| crystal | functional | remark | static dielectric constant |
|---|---|---|---|
| amorphous (SiO₂)₀.₆₀₁(K₂O)₀.₂₉₄(Na₂O)₀.₁₀₅ | ML-DFT-r2SCAN | a learned potential made the glass | 6.60 |